- LiCuSi2B12 (space group Cc): ML-r2SCAN meta-GGA energy of formation -0.1 eV per atom
- ordered Ba0.75Ca0.25NbAlO6 (space group Pbcn): ML-r2SCAN meta-GGA energy of formation -2.8 eV per atom
- Al7C5 (space group C2/m): ML-r2SCAN meta-GGA energy of formation -0.1 eV per atom
- Mg6U2Ir5Pt17 (space group Cmmm): ML-r2SCAN meta-GGA energy of formation -0.7 eV per atom